Estimates for ideal, clean interfaces

estimated r2SCAN+rVV10 predicts that SrN2O6(100) on top of PrAlO3(01-12) has a work of separation (WoS) of 1.25 J/m2. estimated r2SCAN+rVV10 gives Al(100) on top of ZnF2(101) (remark: this method failed a lab check: work of separation) a work of separation (WoS) of 1.12 J/m2. estimated r2SCAN+rVV10 gives Mo5Si3(100) on top of TbN(100) (remark: this method failed a lab check: work of separation) a work of separation (WoS) of 2.78 J/m2. estimated r2SCAN+rVV10 gives β-MoTe2(001) on top of HgF2(111) (remark: this method failed a lab check: work of separation) a work of separation (WoS) of 0.44 J/m2. estimated r2SCAN+rVV10 predicts that BaPd(010) on top of GdGaO3(100) (remark: this method failed a lab check: work of separation) has a work of separation (WoS) of 0.85 J/m2. estimated r2SCAN+rVV10 predicts that Ag(100) on top of Ti3AlC(100) has a work of separation (WoS) of 2.88 J/m2. estimated r2SCAN+rVV10 predicts that TiRe(100) on top of HoN(100) (remark: this method failed a lab check: work of separation) has a work of separation (WoS) of 3.12 J/m2. estimated r2SCAN+rVV10 gives Pm-3m SrHg(111) on Pnna SnWO4(010) (remark: this method failed a lab check: work of separation) a work of separation (WoS) of 2.09 J/m2.